ML-hybrid DFT (HSE06) predicts that Zn2K3F7 (Cmc21) has a predicted band gap of 6.70 eV.

ML-hybrid DFT (HSE06) gives C14H13BrO6 (P-1, triclinic) a predicted band gap of 3.66 eV.

ML-hybrid DFT (HSE06) predicts that La3Y3O8(NO3)2 (P-1, triclinic) has a predicted band gap of 3.54 eV.

ML-hybrid DFT (HSE06) gives RbNaO (Pnma, orthorhombic) a predicted band gap of 3.43 eV.